ML-r2SCAN gives the (101̄4) surface of Li₂AgGa₂ [R3̄m] a work function of 3.5 eV.
ML-r²SCAN with hybrid band edges predicts that a-TiO₂ on a ML WS₂ substrate (remark: a learned potential made the glass; this method failed a lab check) has an electron barrier of 0.0 eV.
ML-r²SCAN+rVV10 gives NiAl(110) on LiCl(001) (rock salt structure) (remark: this method failed a lab check) a work of separation of 0.2 J/m².
ML-r2SCAN predicts that non-crystalline Ga₃₄.₉Ti₆.₂O₄₇.₈N₁₁.₂ (remark: a learned potential made the glass) has a formation energy of -2.0 eV/atom.
ML-r²SCAN+rVV10 predicts that Sr and La on each other's sites in (H3O)2SrLa2(SO4)6·2H2O [P1] (charge: 0) has an energy to exchange two nearby atoms of 0.4 eV.
ML-r²SCAN+rVV10 gives non-crystalline Sn-Zn-W-In-O (cation ratio Sn:Zn:W:In = 44:27:15:14) (remark: a learned potential made the glass) a formation energy of -1.8 eV/atom.
ML-r2SCAN predicts that the (101) surface of Ba₅Hf₂O₉ [C2] has an ionization potential of 3.7 eV.
ML-r²SCAN+rVV10 gives the Te–Hg antisite pair in RbDyHgTe₃ [Cmcm] (charge: 0) an energy to exchange two nearby atoms of 2.8 eV.
ML-r2SCAN predicts that a neutral Pt monovacancy (V_Pt) in Ba₂Zn₂Pt₉ [Pnma] (platinum chemical potential at its upper limit) has a formation energy of 0.5 eV.
ML-r²SCAN with HSE06 band edges predicts that a vanadium-for-Te substitution in K₂TeO₃ [P3̄] (in the growth environment that most promotes this defect) (remark: further charges may be stable) has a formation energy with Fermi level in mid gap of 1.5 eV.
ML-r2SCAN gives Ca₄InGa₅ [P4/mmm] a predicted band gap of 0.0 eV.
ML-HSE06 gives Pr₃LiTe₂ [Fddd] (remark: 4f levels left out) a predicted band gap of 0.0 eV.
ML-r2SCAN predicts that the (101̄0) surface of In₃CrSe₅ [P6₃/mcm] has a surface energy of 0.3 J/m².
ML-r2SCAN gives ReGa₃ [I4/mmm] a resistivity at 300 K of 44 μΩ cm.
ML-r²SCAN+rVV10 with HSE06 band edges predicts that a Sb-for-Te substitution (Sb_Te) in ScBiTe₂S [Pbca] (in the growth environment that most promotes this defect) (remark: further charges may be stable) has a formation energy with Fermi level in mid gap of 0.7 eV.
ML-r²SCAN+rVV10 gives Na(110) with a Ti₅Te₄(110) overlayer (remark: this method failed a lab check) a work of separation of 0.7 J/m².
ML-r2SCAN predicts that Tl₃Mg₂SnF₉ [P3̄m1] has a hole mass of 4 m_e.
ML-r2SCAN gives a neutral N monovacancy (V_N) in CaHo₄N₄ [P2/m] (nitrogen chemical potential at its upper limit) a formation energy of 4.5 eV.
ML-r²SCAN+U+rVV10 predicts that the (021) surface of C₁₂H₁₂O₇ [Cmc2₁] has an ionization potential of 6.0 eV.
ML-r²SCAN+rVV10 with HSE06 band edges predicts that GaSb(100) with a hexagonal NbN(101̄0) overlayer (remark: this method failed a lab check) has an electron barrier of 0.8 eV.
an ML model of a learned potential predicts that non-crystalline germanium-arsenic-selenium-sulfur (21 at.% Ge, 13 at.% As, 38 at.% Se and 28 at.% S) has a density of 3.4 g/cm³.
ML-r²SCAN+rVV10 with HSE06 band edges gives CuPd(110) on an olivine-structured BeAl₂O₄(100) substrate an electron barrier of 5.5 eV.
ML-r²SCAN+rVV10 gives NdZn(111) with a Pd₂B(101) overlayer (remark: this method failed a lab check) a work of separation of 3.2 J/m².
ML-r2SCAN predicts that ErMgHg2 [Fm-3m] has a resistivity at 300 K of 11 μΩ cm.